Surrogate-model predictions

At the surrogate HSE06 level, vanadium migration by the interstitial mechanism in SiGe (F-43m) (ordered zinc-blende, charge 0) shows a migration barrier of 1.47 eV.

According to estimated HSE06, gallium substituting for aluminum adjacent to phosphorus substituting for nitrogen (Ga_Al–P_N) in 2H-AlN has a pair binding energy (neutral pair from neutral constituents, isolated defects minus complex) of 0.18 eV.

According to estimated HSE06, zirconium hopping between interstitial positions in FOY (No. 166) (rhombohedral, 2+ charge state) has a migration barrier of 1.93 eV.

At the ML-estimated HSE06 level, strontium substituting for gallium adjacent to the manganese interstitial (Sr_Ga–Mnᵢ) in ZB AsGa shows a pair binding energy (neutral pair from neutral constituents, isolated defects minus complex) of 1.38 eV.

At the ML-predicted HSE06 level, interstitial F next to interstitial F in β-Ga2O3 (C2/m) shows a pair binding energy (Fᵢ× + Fᵢ• -> (Fᵢ–Fᵢ)•, isolated defects minus complex) of 0.85 eV.

At the surrogate HSE06 level, substitutional tellurium adjacent to the manganese interstitial (Te_Si–Mnᵢ) in c-Si shows a pair binding energy (Te_Si× + Mnᵢ× -> (Te_Si–Mnᵢ)×, isolated defects minus complex) of 0.8 eV.

At the surrogate HSE06 level, phosphorus substituting for oxygen adjacent to the hydrogen interstitial (P_O–Hᵢ) in anatase O₂Ti (No. 141) (remark: shallow levels aren't counted) shows a (8+/6+) transition level above the valence band of 1.68 eV.

According to ML-estimated HSE06, hafnium substituting for indium adjacent to sulfur substituting for oxygen (Hf_In–S_O) in bixbyite In₂O₃ (remark: shallow levels aren't counted) has a (7+/5+) transition level above the valence band of 0.52 eV.

According to ML-estimated HSE06, magnesium substituting for aluminum adjacent to tungsten substituting for aluminum (Mg_Al–W_Al) in corundum (Al₂O₃) has a pair binding energy (Mg_Al′ + W_Al••• -> (Mg_Al–W_Al)••, isolated defects minus complex) of 1.35 eV.

According to estimated HSE06, F on C's site next to Ga on C's site in 4H-SiC (P63mc) has a pair binding energy (neutral pair from neutral constituents, isolated defects minus complex) of 3.31 eV.

At the ML-HSE06 level, bromine substituting for oxygen adjacent to potassium substituting for germanium (Br_O–K_Ge) in rutile GeO₂ (remark: shallow levels aren't counted) shows a (-/2-) double acceptor level above the valence band of 1.8 eV.

At the surrogate HSE06 level, aluminum substituting for molybdenum adjacent to rhenium substituting for molybdenum (Al_Mo–Re_Mo) in 2H-MoS₂ (remark: shallow levels aren't counted) shows a (-/2-) double acceptor level below the conduction band of 0.77 eV.